Machine-learning estimates, not calculations

Calculations on cubic Li2Se(111) on a hexagonal Si3N4(10-10) substrate with ML-estimated r2SCAN+rVV10 yield a work of separation of 1.81 J/m².
Calculations on hexagonal Hf5Ge3(10-10) on an orthorhombic ZrSi2(021) substrate with ML-estimated r2SCAN+rVV10 yield a work of separation of 3.26 J/m².
With ML-estimated r2SCAN+rVV10, we obtain for tetragonal CuAu(110) on a cubic Ca(111) substrate a work of separation of 2.62 J/m².
With ML-estimated r2SCAN+rVV10, we obtain for tetragonal Ti2N(110) on a cubic CsHgF3(100) substrate (remark: this method failed a lab check: work of separation) a work of separation of 4.83 J/m².
Calculations on cubic HoS(100) on a hexagonal NbB2(10-11) substrate with ML-estimated r2SCAN+rVV10 yield a work of separation of 1.67 J/m².
With ML-estimated r2SCAN+rVV10, we obtain for cubic NbN(100) on a trigonal BaMg2As2(10-11) substrate (remark: this method failed a lab check: work of separation) a work of separation of 0.9 J/m².
Calculations on orthorhombic TiSi(110) on an orthorhombic Ca2Si(011) substrate with ML-estimated r2SCAN+rVV10 (remark: this method failed a lab check: work of separation) yield a work of separation of 1.81 J/m².
Calculations on cubic ZrC(100) on a tetragonal In(110) substrate with ML-estimated r2SCAN+rVV10 yield a work of separation of 1.67 J/m².
With ML-estimated r2SCAN+rVV10, we obtain for rhombohedral Sr2NBr(0001) on a tetragonal TlInSe2(100) substrate a work of separation of 0.61 J/m².
Calculations on trigonal NiTe2(0001) on an orthorhombic Ag3Sn(100) substrate with ML-estimated r2SCAN+rVV10 yield a work of separation of 0.92 J/m².
Calculations on cubic Al(111) on a cubic NdSb(100) substrate with ML-estimated r2SCAN+rVV10 yield a work of separation of 1.13 J/m².
Calculations on hexagonal Zn(0001) on a cubic GaAs(111)A substrate with ML-estimated r2SCAN+rVV10 (remark: this method failed a lab check: work of separation) yield a work of separation of 0.95 J/m².